A fitted model's guesses

Calculations on RhPt40Au15 (P1) with ML-DFT-r2SCAN yield an atomic volume of 15.8 Å^3/atom.
Calculations on Mo₄TbCaNa₃O₁₆ (P-1) with ML-DFT-r2SCAN yield an atomic volume of 14.1 Å^3/atom.